Approximate values from a learned model for known or invented materials

We ran ML-r²SCAN on amorphous HfO2 with a Pb3Pt metal gate (remark: a learned potential made the glass) and found that its ideal work of separation with unrelaxed surfaces is 0.25 J/m².
We ran ML-r²SCAN+rVV10 on bilayer PdTi (remark: this method failed a lab check) and found that its W_sep is 0.410 J/m².
When sodium palladium selenide (Na2PdSe2) in Cmme is calculated with ML-r²SCAN and HSE06, the static dielectric constant κ is 11.4.
We ran ML-r²SCAN on amorphous SiO2 with a HfSb metal gate (remark: a learned potential made the glass) and found that its ideal work of separation with unrelaxed surfaces is 0.36 J/m².
When Sn on In's site in InF3 in R-3c is calculated with ML-r²SCAN with HSE06 band edges (remark: further charges may be stable), the acceptor ionization energy (0/−1) is 5.64 eV.
We ran ML-r²SCAN+rVV10 with HSE06 band edges on the diamond-type C (111)/W (110) interface and found that its Schottky barrier height for electrons is 4.05 eV.
When the intermetallic InFeRu (101) surface in Imma is calculated with ML-r²SCAN, the WF is 4.22 eV.
We ran ML-r²SCAN on ordered Hf0.25Zr0.75Co2BRu in Ima2 and found that its modulus of rigidity is 117 GPa.
We ran ML-r²SCAN+rVV10 on C20H12NiN8Au in P-1 and found that its hole effective mass m_h* is 6.6 mₑ.
We ran an ML model of the study of a defect (r²SCAN+rVV10, against HSE06's band edges) on H_i in aluminum bismuth phosphide (Al2BiP) in I-42d (remark: further charges may be stable) and found that its E_f(defect) at E_F = (E_V + E_C)/2 for the most favorable chemical potentials is 1.52 eV.
When a P21/c Ag2SiS3 (001)/Pa-3 MgSe2 (100) stack is calculated with ML-r²SCAN+rVV10 with HSE06 band edges, the valence band offset ΔE_v (positive if lower in MgSe2) is -0.09 eV.
We ran ML-r²SCAN+rVV10 on I4/mmm La2BiO2(101) on Pm-3m TbZn(100), fit 3 (remark: this method failed a lab check) and found that its ideal work of separation is 1.78 J/m².
When a Fm-3m TbN (100)/F-43m ZnSe (110) stack is calculated with ML-r²SCAN+rVV10 with HSE06 band edges (remark: 4f levels left out), the valence band offset ΔE_v (positive if lower in ZnSe) is 0.58 eV.
When N_Sn in calcium tin fluoride (CaSn3F12) in C2/m is calculated with ML-DD-RSH-CAM (remark: further charges may be stable), the (+1/0) thermodynamic transition level above the valence band edge is 3.06 eV.
When intermetallic WNiCu2 in Pmm2 is calculated with ML-r²SCAN (remark: without LO-TO splitting), the top zone-centre optical mode is 273 cm-1.
We ran ML-r²SCAN on Si as a dilute alloying solute in fcc elemental rhodium and found that its E_sol relative to the pure solute element is -1.57 eV.